Estimates for ideal, clean interfaces

When the InSe(0001) [P63/mmc]/MgBr2(0001) interface is calculated with estimated r2SCAN+rVV10, the separation work is 0.17 J/m2. We ran estimated r2SCAN+rVV10 on the CoPt(100)/trigonal SiO2(10-10) interface (remark: this method failed a lab check: work of separation) and found that its separation work is 2.25 J/m2.